Cu(100) [Fm-3m]/CaO(100) [Fm-3m] interface / ML-r2SCAN+rVV10 with HSE06 band edges (remark: this method failed a lab check) / n-type Schottky barrier 2.4 eV
α-In2Se3 monolayer (octahedral In down) contacted by Ti3C2Cl2 / ML-r2SCAN+rVV10 / Wad (unrelaxed) 0.3 J/m^2
Ge0.59375Si0.40625/Ga0.375Al0.625As heterojunction, (001) orientation, at the in-plane lattice constant of Si0.72Ge0.28 / ML-HSE06 with spin–orbit coupling (remark: this method failed a lab check) / valence band offset Ev(Si0.40625Ge0.59375) − Ev(Al0.625Ga0.375As) 0.5 eV
Ba2ScSbO6 (P21/c), (10-1) face, from the bulk band edges / ML-HSE06 hybrid DFT / IP 6.9 eV